Estimates, from a fitted model

Columns: ML-estimated thermal conductivity [W m⁻¹ K⁻¹]; ML-estimated tensile modulus [GPa]
beryllium aluminum tin arsenide (BeAl2SnAs4) | 12.3 110
tribarium diantimonide | 0.95 38
Sb1 Si1 Y1 | 15.9 120
barium strontium tin oxide (Ba0.1Sr0.9SnO3) | 3.52 220
Ge1 La1 Mg1 Si1 Tb1 | 2.13 120
Ca1 Ge2 Mg1 O6 | 5.4 150
C2/c NaB(WO4)2 | 2.53 90
barium oxide (BaO3) | 1.58 64